## Ni (001) on LaScO<sub>3</sub> (010)
ML-r2SCAN+rVV10 with HSE06 band edges results
E<sub>c</sub> − E<sub>F</sub> at the interface: 3.09 eV

## Cu<sub>3</sub>Au (111) on Ta<sub>2</sub>O<sub>5</sub> (100)
ML-r2SCAN+rVV10 with HSE06 band edges results
E<sub>c</sub> − E<sub>F</sub> at the interface: 0.61 eV

## Cu (111) on MgSiN<sub>2</sub> (010)
ML-r2SCAN+rVV10 with HSE06 band edges results
E<sub>c</sub> − E<sub>F</sub> at the interface: 2.96 eV

## Pd(111) on ZrSiO4(100) (zircon structure)
ML-r2SCAN+rVV10 with HSE06 band edges results
E<sub>c</sub> − E<sub>F</sub> at the interface: 2.62 eV

## Ru (0001) on LaGaO<sub>3</sub> (120)
ML-r2SCAN+rVV10 with HSE06 band edges results
E<sub>c</sub> − E<sub>F</sub> at the interface: 2.49 eV

## Cu (001) on BeO (11−20)
ML-r2SCAN+rVV10 with HSE06 band edges results
E<sub>c</sub> − E<sub>F</sub> at the interface: 4.98 eV

## Au (111) on rutile-structured GeO<sub>2</sub> (110)
ML-r2SCAN+rVV10 with HSE06 band edges results
E<sub>c</sub> − E<sub>F</sub> at the interface: 0.44 eV

## Be (0001) on NaTaO<sub>3</sub> (010)
ML-r2SCAN+rVV10 with HSE06 band edges results
E<sub>c</sub> − E<sub>F</sub> at the interface: 1.00 eV

## Hf (0001) on CaO (110)
ML-r2SCAN+rVV10 with HSE06 band edges results
E<sub>c</sub> − E<sub>F</sub> at the interface: 1.14 eV

## Rh (001) on ZnTiO<sub>3</sub> (0001)
ML-r2SCAN+rVV10 with HSE06 band edges results
E<sub>c</sub> − E<sub>F</sub> at the interface: 2.08 eV

## Co (0001) on NaTaO<sub>3</sub> (010)
ML-r2SCAN+rVV10 with HSE06 band edges results
E<sub>c</sub> − E<sub>F</sub> at the interface: 0.40 eV

## Bi (0001) on rutile-structured SiO<sub>2</sub> (110)
ML-r2SCAN+rVV10 with HSE06 band edges results
E<sub>c</sub> − E<sub>F</sub> at the interface: 2.85 eV